Machine-learning estimates

crystal	space group	system	method	remark	ionization energy [eV]
GaSbCl6(001) surface	P2_1/c, #14	from the bulk band edges	ML-HSE06	-	8.18
TlBa2RuO6(211) surface	Fm-3m, #225	from the bulk band edges	ML-HSE06	-	6.14
Cs5Na2Li3La10O20(100) surface	Cmc2_1, #36	from the bulk band edges	ML-r2SCAN	-	2.85
ReF4	P2/c	(010) surface, from the bulk band edges	ML-r2SCAN+rVV10	-	8.01
C9H5N(100) surface	P-1, #2	from the bulk band edges	ML-HSE06	-	5.67
Zr3SnO8	P1	(2-10) surface, from the bulk band edges	ML-r2SCAN	-	7.24
Mg12Zn3AlSe16(11-20) surface	R3m, #160	from the bulk band edges	ML-HSE06	-	4.88
C12H20AuN3Se(10-1) surface	P-1, #2	from the bulk band edges	ML-HSE06	-	5.37
Rb2LiY(BO3)2	P21/c	(10-1) surface, from the bulk band edges	ML-HSE06	-	5.78
CsY2Br7(001) surface	P-1, #2	from the bulk band edges	ML-HSE06	-	7.51
Ra2Mg(GaO3)2(131) surface	C2/m, #12	from the bulk band edges	ML-r2SCAN	-	4.99
Ca2Si	Pnma	(100) surface, from the bulk band edges	ML-HSE06	-	2.41
BiNO4(01-1) surface	P-1, #2	from the bulk band edges	ML-r2SCAN	-	7.46
Ba3YP3(100) surface	P2_13, #198	from the bulk band edges	ML-r2SCAN+rVV10	-	3.18
AlSi2As(0001) surface	R3m, #160	from the bulk band edges	ML-r2SCAN	-	5.18
Y2Si2O7(010) surface	C2/m, #12	from the bulk band edges	ML-HSE06	-	6.26
ErMgScS4(011) surface	Imma, #74	from the bulk band edges	ML-HSE06	4f levels left out	5.58
SrSbO4(111) surface	C2/c, #15	from the bulk band edges	ML-HSE06	-	7.31
CaMgMn4O4F10(100) surface	C2/c, #15	from the bulk band edges	ML-r2SCAN+U+rVV10	-	7.17
LiDyP4O12(20-1) surface	C2/c, #15	from the bulk band edges	ML-HSE06	4f levels left out	10.51
CaGeN2(110) surface	P4_12_12, #92	from the bulk band edges	ML-HSE06	-	4.77
SrSiF6(113) surface	P4_2/mcm, #132	from the bulk band edges	ML-r2SCAN	-	9.78
Sr2Ba(SeO3)3(001) surface	P-1, #2	from the bulk band edges	ML-HSE06	-	6.45
K8EuHf10MnO25	I4mm	(112) surface, from the bulk band edges	ML-r2SCAN	-	2.41